monoclinic K2Cu(C2O4)2·4H2O [P21/c], (100)-oriented surface, from the bulk band edges by ML-hybrid DFT (HSE06) => ionization energy 6.83 eV
monoclinic Ag3In(VO4)2 [C2/m], (110)-oriented surface, from the bulk band edges by ML-DFT (r2SCAN) => ionization energy 6.56 eV
Ni2CoMoO6 [C2/m], (100) surface, from the bulk band edges by ML-r2SCAN+U => ionization energy 5.91 eV
tetragonal calcium silicon nitride [I-42d], (110)-oriented surface, from the bulk band edges by ML-hybrid DFT (HSE06) => ionization energy 5.04 eV
orthorhombic nickel(II) sulfate [Pnma], (001)-oriented surface, from the bulk band edges by ML-hybrid DFT (HSE06) => ionization energy 9.24 eV
ZnSiN2 [Pca21], (001) surface, from the bulk band edges by ML-hybrid DFT (HSE06) => ionization energy 7.16 eV
orthorhombic Cs2HgSnS4 [Pmn21], (010)-oriented surface, from the bulk band edges by ML-r2SCAN+rVV10 => ionization energy 4.52 eV
AsF5 [C2/c], (100) surface, from the bulk band edges by ML-hybrid DFT (HSE06) => ionization energy 11.92 eV
tetragonal lanthanum oxyfluoride [P4/nmm], (103)-oriented surface, from the bulk band edges by ML-DFT (r2SCAN) => ionization energy 5.90 eV
tetragonal Li4UTe5 [I4/m], (001)-oriented surface, from the bulk band edges by ML-DFT (r2SCAN) => ionization energy 5.12 eV
cubic holmium(III) oxide [Ia-3], (111)-oriented surface, from the bulk band edges by ML-DFT (r2SCAN) (remark: 4f levels left out) => ionization energy 6.23 eV
monoclinic In2Th2O7 [C2/m], (001)-oriented surface, from the bulk band edges by ML-DFT (r2SCAN) => ionization energy 6.35 eV
tetragonal BaSc2CaSe5 [I4/mcm], (310)-oriented surface, from the bulk band edges by ML-DFT (r2SCAN) => ionization energy 5.05 eV
cubic Ba2BeMoO6 [Fm-3m], (111)-oriented surface, from the bulk band edges by ML-hybrid DFT (HSE06) => ionization energy 5.45 eV
tetragonal Ba3Bi2Te6 [P4/ncc], (001)-oriented surface, from the bulk band edges by ML-r2SCAN+rVV10 => ionization energy 5.30 eV
rhombohedral GaAlO3 [R-3c], (10-11)-oriented surface, from the bulk band edges by ML-DFT (r2SCAN) => ionization energy 8.18 eV